Estimates for ideal, clean interfaces

tetragonal Ti2N (110)/body-centered tetragonal In (110) junction; ML-predicted r2SCAN+rVV10; work of separation (WoS): 3.12 J/m²
fcc Ni (110)/cubic NbC (100) junction; ML-predicted r2SCAN+rVV10; work of separation (WoS): 3.03 J/m²
orthorhombic CrSBr (001)/cubic BaSnO3 (110) junction; ML-predicted r2SCAN+rVV10; work of separation (WoS): 0.29 J/m²
hexagonal Sr (10-11)/orthorhombic CrB (111) junction; ML-predicted r2SCAN+rVV10; work of separation (WoS): 2.42 J/m²
I-4 Ti3Ge(110) on Fm-3m SrTe(100); ML-predicted r2SCAN+rVV10 (remark: this method failed a lab check: work of separation); work of separation (WoS): 1.08 J/m²
cubic ScPt (111)/fluorite-type PtIn2 (111) junction; ML-predicted r2SCAN+rVV10; work of separation (WoS): 2.58 J/m²
orthorhombic Ag5SbS4 (010)/rhombohedral RbDyS2 (10-14) junction; ML-predicted r2SCAN+rVV10; work of separation (WoS): 0.62 J/m²
cubic PbSe (100)/rock-salt KI (100) junction; ML-predicted r2SCAN+rVV10; work of separation (WoS): 0.24 J/m²
cubic Si (110)/tetragonal HgCdTe2 (100) [zincblende (110)] junction; ML-predicted r2SCAN+rVV10; work of separation (WoS): 1.45 J/m²
β-W (100)/fcc Pd (111) junction; ML-predicted r2SCAN+rVV10; work of separation (WoS): 5.36 J/m²
orthorhombic TiGe2 (010)/rhombohedral BaNiF6 (11-20) junction; ML-predicted r2SCAN+rVV10 (remark: this method failed a lab check: work of separation); work of separation (WoS): 2.37 J/m²
CaTiO3 (100) (orthorhombic perovskite structure) with a Tl (0001) overlayer; ML-predicted r2SCAN+rVV10 (remark: this method failed a lab check: a work of adhesion's change between two substrates); interfacial cleavage energy: 0.47 J/m²
Fd-3m ZrMo2(111) on Fm-3m Co2FeAl(111); ML-predicted r2SCAN+rVV10; work of separation (WoS): 4.99 J/m²
fcc Au (110)/orthorhombic ScAlO3 (001) junction; ML-predicted r2SCAN+rVV10 (remark: this method failed a lab check: work of separation); work of separation (WoS): 1.01 J/m²
rhombohedral Bi (0001)/cubic TaIr3 (100) junction; ML-predicted r2SCAN+rVV10; work of separation (WoS): 2.62 J/m²
CsCl-type TlCl (110)/cubic Cu3NbS4 (110) junction; ML-predicted r2SCAN+rVV10; work of separation (WoS): 0.67 J/m²
hexagonal NbAu2 (10-10)/cubic ZnSe (111)A junction; ML-predicted r2SCAN+rVV10 (remark: this method failed a lab check: work of separation); work of separation (WoS): 2.14 J/m²
I4/mmm Gd2BiO2(001) on Fm-3m PbTe(110); ML-predicted r2SCAN+rVV10 (remark: this method failed a lab check: work of separation); work of separation (WoS): 1.48 J/m²
tetragonal V3B2 (110)/delafossite PtCoO2 (0001) junction; ML-predicted r2SCAN+rVV10; work of separation (WoS): 7.07 J/m²
C15 YPt2 (110)/hexagonal Cr2AlC (0001) junction; ML-predicted r2SCAN+rVV10; work of separation (WoS): 4.02 J/m²
perovskite GdScO3 (110)/cubic AlAs (110) junction; ML-predicted r2SCAN+rVV10; work of separation (WoS): 1 J/m²
TaN (10-11) [P-62m]/orthorhombic TlF3 (010) junction; ML-predicted r2SCAN+rVV10 (remark: this method failed a lab check: work of separation); work of separation (WoS): 4.64 J/m²
orthorhombic CoGe2 (201)/rhombohedral ZnSnF6 (01-12) junction; ML-predicted r2SCAN+rVV10 (remark: this method failed a lab check: work of separation); work of separation (WoS): 0.44 J/m²
hexagonal Y5Ge3 (10-10)/cubic CsF (100) junction; ML-predicted r2SCAN+rVV10 (remark: this method failed a lab check: work of separation); work of separation (WoS): 1.02 J/m²
P-3m1 Ni2In3(0001) on P63/mmc Sm(0001); ML-predicted r2SCAN+rVV10; work of separation (WoS): 2.49 J/m²
tetragonal PrOCl (001)/tetragonal AgGaS2 (101) junction; ML-predicted r2SCAN+rVV10; work of separation (WoS): 0.27 J/m²
Fm-3m ThN(100) on I4/mcm CuAl2(211); ML-predicted r2SCAN+rVV10; work of separation (WoS): 2.26 J/m²
PtSi (011) (MnP structure) with a Fe (110) overlayer; ML-predicted r2SCAN+rVV10 (remark: this method has passed no lab check, and failed one on pairs that react); interfacial cleavage energy: 3.36 J/m²
cubic ScAuSn (110)/tetragonal SnO2 (110) junction; ML-predicted r2SCAN+rVV10; work of separation (WoS): 1.92 J/m²
R3m InSe(0001) on 4H SiC(0001)B; ML-predicted r2SCAN+rVV10; work of separation (WoS): 0.58 J/m²
Fm-3m Ag(111) on Pm-3m TbHg(110); ML-predicted r2SCAN+rVV10; work of separation (WoS): 2.01 J/m²
Si-terminated Mo5Si3 (110) (W5Si3 structure) with a La (111) overlayer; ML-predicted r2SCAN+rVV10 (remark: this method has passed no lab check, and failed one on pairs that react); interfacial cleavage energy: 2.72 J/m²